Wherever a method is named below, the value is a machine-learned estimate of what it would give, not a calculation or measurement. Some random noise has been added.

With exchange and correlation described by estimated HSE06, the pair binding energy (neutral charge states, negative if unbound) for the nearest-neighbour pair of H occupying one S site and the P-on-S substitution in bulk 2H-MoS2 is 0.49 eV.
For an overlayer of CuPd(110) on anti-anatase-type Mo2N(001) with Cl at 6.9 atoms per nm² at the buried interface (remark: this method has passed no lab check, and failed one on pairs that react), the relaxed separation work expected from estimated r2SCAN+rVV10 is about 0.73 J/m2.
For a system consisting of the nearest-neighbour configuration of C occupying one As site and the Mo_B substitutional defect in BAs (F-43m), the estimated HSE06 pair binding energy (energy of the isolated neutral defects minus that of the neutral pair) is about 1.9 eV.
[estimated r2SCAN] The relaxed work of separation (cost per unit area of detaching the film, with the impurity on the more favourable face) for the In(101)/Mo-ended CuAl2-type Mo2B(001) interface with N at a dose of 1.4e15 cm^-2 (remark: not checked against measurements) is about 1.1 J/m².
Based on estimated r2SCAN+rVV10, the interfacial work of separation for the interface between Os(0001) and GeO2(110) (rutile structure) containing Al impurities at 7.0e14 cm⁻² (remark: this method failed a lab check: a work of adhesion's change between two substrates) is estimated at 1.9 J/m2.
With the estimated r2SCAN+rVV10 functional, the relaxed separation work (lower of the values for leaving the impurity on the film or on the substrate) for a layer of Bi(0001) on a substrate of fluorite-type NiSi2(110) with 10.6 atoms/nm² of Si sandwiched between them (remark: this method has passed no lab check, and failed one on pairs that react) works out to 0.6 J/m2.
